Throughout this document, values are a machine-learned model's estimates of what the named functional would produce, not calculations or measurements. Some random noise has been added.

For reference, the ML-predicted r2SCAN+rVV10 work of separation after relaxation for ζ-Fe2N-type W2C(111) covered first with a sheet density of 3.1e14 C atoms per cm² and then with Ag(001) (remark: this method has passed no lab check, and failed one on pairs that react) is 2.4 J/m².
The value we adopt for the ML-predicted r2SCAN+rVV10 impurity-modified work of separation of the interface between Rh(001) and ScPO4(100) (zircon structure) containing F at a coverage of 1/3 ML (remark: this method failed a lab check: a work of adhesion's change between two substrates) is about 1.2 J/m².
The short answer is that the ML-predicted r2SCAN relaxed work of separation (cost per unit area of detaching the film, with the impurity on the more favourable face) for the Tl(0001)/TiC(001) (rock salt structure) interface with 6.0e14 H atoms per square centimetre (remark: not checked against measurements) is 0.22 J/m2.
Turning to the TiAl(101)/tetragonal zirconia-type HfO2(101) stack with N at a dose of 5.6e14 cm^-2 between the layers (remark: not checked against measurements), the ML-predicted r2SCAN impurity-modified work of separation amounts to 1.4 J/m².
Checked the ML-predicted r2SCAN relaxed interfacial work of separation for CoSi(001) (FeSi structure) coated with Rh(111), with 9.4e14 Si atoms per square centimetre at the boundary (remark: not checked against measurements) and got about 2.1 J/m².
If ML-predicted r2SCAN+rVV10 is used for an overlayer of Re(0001) on rock salt-type NbN(001) with 7.2e14 atoms/cm² of Cl at the buried interface (remark: this method has passed no lab check, and failed one on pairs that react), the resulting work of adhesion (energy per area to part the interface into relaxed surfaces, leaving the impurity where the energy is lower) is 0.69 J/m2.
The ML-predicted r2SCAN data give the relaxed work of separation (impurity left on the energetically preferred surface) for TaSi2(11-21) (C40 structure) coated with Al(001), with 9.6 atoms of O per square nanometre at the boundary (remark: not checked against measurements) as 0.77 J/m2.
According to ML-predicted r2SCAN, the relaxed work of separation (impurity left on the energetically preferred surface) for a layer of Ag(001) on a substrate of corundum-type Al2O3(0001) with Zr impurities at 4.1e14 cm⁻² sandwiched between them (remark: not checked against measurements) equals about 2.33 J/m².
